Machine-learning estimates for materials that may not exist.

Q: What does ML-hybrid DFT (HSE06) give for tetragonal K2CdSiS4 (I-42m)?
A: The estimated band gap Eg is 3.9 eV.

Task: estimate the ML-hybrid DFT (HSE06) result for rhombohedral BNbO3 (R3m).
Answer: estimated band gap Eg 1.9 eV

Q: What does ML-HSE06 with spin-orbit coupling give for Li4InGa11Ge8S8 (P-4m2)?
A: The estimated band gap Eg is 0.9 eV.

Task: estimate the ML-hybrid DFT (HSE06) result for RbPrSiSe4 (P21) (remark: 4f levels left out).
Answer: estimated band gap Eg 3.0 eV

Task: estimate the ML-G0W0 with spin-orbit coupling result for monoclinic NaAg2Bi3S6 (C2/m).
Answer: estimated band gap Eg 0.9 eV

Q: What does ML-hybrid DFT (HSE06) give for tetragonal SrCaTiPdO6 (P4/mmm)?
A: The estimated band gap Eg is 1.8 eV.

Task: estimate the ML-hybrid DFT (HSE06) result for Nd2Ge2O7 (C2/m) (remark: 4f levels left out).
Answer: estimated band gap Eg 5.7 eV

Task: estimate the ML-hybrid DFT (HSE06) result for hexagonal Gd3Ru4Zn12 (P63/mmc).
Answer: estimated band gap Eg 0.0 eV

Task: estimate the ML-hybrid DFT (HSE06) result for Sr2ZrP2N6 (R-3m).
Answer: estimated band gap Eg 2.1 eV

Task: estimate the ML-hybrid DFT (HSE06) result for rhombohedral Rb2ScSbSe4 (R-3m).
Answer: estimated band gap Eg 1.6 eV

Q: What does ML-hybrid DFT (HSE06) give for monoclinic Cu3RhSe6 (Pm)?
A: The estimated band gap Eg is 0.0 eV.

Task: estimate the ML-hybrid DFT (HSE06) result for tetragonal Ca3TiP4O15 (P4bm).
Answer: estimated band gap Eg 5.0 eV

Q: What does ML-hybrid DFT (HSE06) give for hexagonal La3MnGaSe7 (P63)?
A: The estimated band gap Eg is 2.6 eV.

Q: What does ML-hybrid DFT (HSE06) give for monoclinic PbMg39O40 (C2/m)?
A: The estimated band gap Eg is 4.1 eV.

Task: estimate the ML-hybrid DFT (HSE06) result for monoclinic Zn2PuO2(PO4)2 (C2/m).
Answer: estimated band gap Eg 3.1 eV

Task: estimate the ML-DD-r2SCANH result for cubic Ca4B6O13 (I-43m).
Answer: estimated band gap Eg 8.8 eV